Calculated results with some random noise added

{"compound": "α-Al2O3", "space_group": "R-3c", "system": "Ge on Al's site next to Mg on Al's site", "method": "approximate HSE06", "(+/0) thermodynamic transition level above the valence band edge [eV]": 0.07}
{"compound": "silicon", "system": "complex formed by bismuth at a substitutional site and carbon at an interstitial site", "method": "approximate HSE06", "remark": "the host may rearrange around Bi_Si–C_i(0); the host may rearrange around Bi_Si–C_i(-1)", "(0/-) thermodynamic transition level above the valence band edge [eV]": 0.58}
{"compound": "β-gallium oxide", "system": "complex formed by a substitutional indium impurity at the gallium site and a gallium vacancy", "method": "approximate HSE06", "remark": "In_Ga–v_Ga(-3) may not be converged; In_Ga–v_Ga can rearrange into a lower defect", "(2-/3-) thermodynamic transition level above the valence band edge [eV]": 2.27}
{"compound": "4H-silicon carbide", "space_group": "P63mc", "system": "complex formed by a substitutional chlorine impurity at the carbon site and a carbon vacancy", "method": "approximate HSE06", "remark": "Cl_C–v_C(+4) may not be converged", "(4+/3+) thermodynamic transition level above the valence band edge [eV]": -0.04}
{"compound": "monoclinic hafnium oxide", "space_group": "P21/c", "system": "complex formed by a substitutional aluminum impurity at the hafnium site and a substitutional tantalum impurity at the hafnium site", "method": "approximate HSE06", "remark": "the host may rearrange around Al_Hf–Ta_Hf(+2)", "(2+/+) thermodynamic transition level above the valence band edge [eV]": 0.44}
{"compound": "IGZO", "space_group": "P2/m", "system": "complex formed by a substitutional tin impurity at the indium site and interstitial oxygen, chemically ordered alloy", "method": "approximate HSE06", "(2+/+) thermodynamic transition level above the valence band edge [eV]": 0.23}
{"compound": "HfZrO4", "space_group": "Pc", "system": "C on O's site next to Sr on Hf's site, an ordered alloy", "method": "approximate HSE06", "(-/2-) thermodynamic transition level above the valence band edge [eV]": 3.88}
{"compound": "alpha-quartz silica", "space_group": "P3221", "system": "complex formed by a substitutional aluminum impurity at the silicon site and a substitutional magnesium impurity at the silicon site", "method": "approximate HSE06", "(-/2-) thermodynamic transition level above the valence band edge [eV]": 3.84}
{"compound": "zircon-type ZrSiO4", "system": "complex formed by a substitutional fluorine impurity at the oxygen site and an oxygen vacancy", "method": "approximate HSE06", "(3+/+) thermodynamic transition level above the valence band edge [eV]": 3.47}
{"compound": "aluminum nitride", "system": "complex formed by a substitutional oxygen impurity at the nitrogen site and a substitutional silicon impurity at the aluminum site", "method": "approximate HSE06", "remark": "at or just beyond a band edge in HSE06", "(-/2-) thermodynamic transition level above the valence band edge [eV]": 5.88}
{"compound": "gallium phosphide", "system": "complex formed by a gallium vacancy and hydrogen at an interstitial site", "method": "approximate HSE06", "(0/-) thermodynamic transition level above the valence band edge [eV]": 0.09}
{"compound": "gallium arsenide", "system": "complex formed by a substitutional sulfur impurity at the arsenic site and hydrogen at an interstitial site", "method": "approximate HSE06", "(2+/0) thermodynamic transition level above the valence band edge [eV]": 0.2}
{"compound": "hexagonal boron nitride", "system": "substitutional oxygen impurity at the nitrogen site", "method": "approximate HSE06", "(0/-) thermodynamic transition level above the valence band edge [eV]": 5.44}